Rough figures, taken from calculations and perturbed at random

approximate HSE06 predicts that magnesium substituting for hafnium adjacent to yttrium substituting for zirconium in ZrHfO4 (Pc) (atomically ordered alloy) (remark: the host may rearrange around Mg_Hf–Y_Zr(0); the host may rearrange around Mg_Hf(+1); a lower state of Mg_Hf(+1) may be missing) has a binding energy (positive if they attract) (Mg_Hf(+1) + Y_Zr(-1) → Mg_Hf–Y_Zr(0)) of 0.58 eV. approximate HSE06 predicts that Li on Ga's site next to interstitial F in wurtzite GaN (P63mc) (remark: Li_Ga–F_i(0) can rearrange into a lower defect; Li_Ga–F_i can rearrange into a lower defect) has a transition level above valence band (0/-1) of 1.25 eV.